Estimates, from a fitted model

# ML-estimated forbidden gap [electron volts]; ML-estimated atomic volume [Å³]
Ag₃OS₄ = 1.9, 20
Mn0.61Zn0.39GeN2 = 2.6, 11.9
SbGaTe₄ = 0.45, 32
Sn₂SO = 1.1, 21
RbBBr₄O₁₂ = 4.9, 15.7
AgGaGeO4 = 3.4, 14.4
InAl₂N₃ = 3.5, 11.9
Ga₄GeS₇ = 3.2, 22
Ba₁₁Al₂Se₁₃S = 2.8, 32
ZrF6 = 5.4, 14.5
Nd₂Si₂Se₇ = 1.9, 26
monoclinic Br₆CeLi₂O₁₈ (No. 14) = 3.5, 14.9
La3AlNiS7 = 1.9, 22
SiO1.7Rh0.3 = 4.0, 12.2
Cu2ZnSn0.6Si0.4S4 = 1.9, 19.2
Cd₂InSbS₅ = 2.0, 23
Zn3Se2Te = 2.3, 24
Ba₀.₈₅Ca₂.₅Y₀.₆₆Bi₃ = 0.26, 34
CuGa₀.₂₄Al₀.₇₆O₂ = 3.1, 10.5
Li0.16CaAg1.84P4O12 = 4.8, 13.0
Sn₂SN₂ = 1.7, 15.6
Ta₀.₉₄Sb₀.₀₆Bi₄ClO₈ = 2.8, 15.6
Al₂Ag₆As₂O₁₁ = 2.4, 13.1
Ti₀.₉₇Ta₀.₀₃O₂ = 3.3, 10.8